Q: What does ML-DFT (r2SCAN) give for Ru-doped Mo at 800 K?
A: The ΔG_seg at grain boundaries is -0.9 eV.

Task: estimate the ML-DFT (r2SCAN) result for ZnSe(001) covered by VPt.
Answer: specific interface energy γ_i 1.2 J/m^2

Q: What does ML-DFT (r2SCAN) give for BaCu₁₀NiPt (P-31m)?
A: The E_form is 0.0 eV/atom.

Q: What does ML-DFT (r2SCAN) give for FeGe₁₂Mo₃Rh₄ (I4/m)?
A: The E_form is -0.2 eV/atom.

Q: What does ML-r2SCAN+D3 give for non-crystalline aluminum-arsenic-selenium-sulfur (14 at.% Al, 8 at.% As, 9 at.% Se and 69 at.% S) (remark: a learned potential made the glass)?
A: The predicted energy gap excluding band tails is 1.8 eV.

Q: What does ML-DFT (r2SCAN) give for Pb₅Tc₂O₁₂ (C2/c) (temp. 300 K)?
A: The κ_lat without phonon-isotope scattering is 0.8 W/m·K.

Q: What does ML-DFT (PBEsol) give for Zr₆PtSn₂ (P-62m)?
A: The intrinsic resistivity at 300 K is 47 micro-ohm cm.

Q: What does ML-hybrid DFT (HSE06) give for the AgSiF₆·4H₂O(001) surface (P2₁/c) (from the bulk band edges)?
A: The E_vac − E_VBM is 8.2 eV.